ML estimates for materials that may not exist

Task: estimate the ML-r2SCAN result for Cs4BiGe3 in P-43n (temperature: 300).
Answer: κL (avg., isotopically pure, 300 K, r2SCAN-BTE) 0.240 W m-1 K-1

Q: What does ML-r²SCAN+U give for Ra6CoPa2O12 in P-1 (at 300 K)?
A: The isotopically pure lattice thermal conductivity is 1.32 W m-1 K-1.

Task: estimate the ML-r2SCAN result for La3Fe5O12 garnet (at 300 K).
Answer: isotopically pure lattice thermal conductivity 6.0 W m-1 K-1

Task: estimate the ML-r²SCAN+rVV10 result for ordered Hg0.5Cd0.5Se in P3m1 (at 300 K).
Answer: isotopically pure lattice thermal conductivity 0.94 W m-1 K-1

Task: estimate the ML-r2SCAN result for Sb24BAs7S48 in Cm (at 300 K).
Answer: isotopically pure lattice thermal conductivity 0.63 W m-1 K-1

Q: What does ML-r2SCAN give for K2Ta3Co6Ag3Te15Au4 in P-1 (temperature: 300)?
A: The κL (avg., isotopically pure, 300 K, r2SCAN-BTE) is 0.40 W m-1 K-1.

Task: estimate the ML-r2SCAN result for TlCu2SbSe4 in C222_1.
Answer: κL (avg., isotopically pure, 300 K, r2SCAN-BTE) 0.47 W m-1 K-1

Task: estimate the ML-r2SCAN result for CuO2 (copper peroxide) in Pna2_1 (at 300 K).
Answer: isotopically pure lattice thermal conductivity 8.3 W m-1 K-1

Task: estimate the ML-r2SCAN result for Ho2Al3O6N in Pmma.
Answer: κL (avg., isotopically pure, 300 K, r2SCAN-BTE) 8.2 W m-1 K-1

Task: estimate the ML-r²SCAN+rVV10 result for LiZn2AlSe4 in I-42m (at 300 K).
Answer: isotopically pure lattice thermal conductivity 11.9 W m-1 K-1

Q: What does ML-r2SCAN give for CdP2 (cadmium diphosphide) in C2/c?
A: The κL (avg., isotopically pure, 300 K, r2SCAN-BTE) is 7.4 W m-1 K-1.

Q: What does ML-r2SCAN give for Tl2Ca2Sr2Hg3Ge4Se16 in I-42d (temperature: 300)?
A: The κL (avg., isotopically pure, 300 K, r2SCAN-BTE) is 0.263 W m-1 K-1.